A fitted model's guesses (not first-principles results).

We ran ML-DFT (r2SCAN) on the (0001) facet of ScHf$_3$W$_2$N$_6$ [P3m1, no. 156] and found that its r²SCAN ΔE$_{ads}$(H) is -1.06 eV.
We ran an ML model of the study of adsorption in HSE06+D4 (starting from r2SCAN's structures) on the (01-12) facet of rhenium triboride (ReB$_3$) [P-3m1, no. 164] and found that its H adsorption energy (HSE06+D4) is -1.25 eV.